Surrogate-model predictions

monoclinic HfO2, first-neighbour pair formed by the Li_i defect and the Be_i defect by estimated HSE06 → binding energy in the neutral charge state 0.47 eV
3C-SiC, Lu on the Si site paired with a Si vacancy in the -1 charge state by ML-predicted r2SCAN → migration barrier 4.62 eV
α-Al2O3 (R-3c), nearest-neighbor pair of an extra, interstitial Li atom and substitutional Li on the Al sublattice by estimated HSE06 → complex binding energy for total charge 0 1.11 eV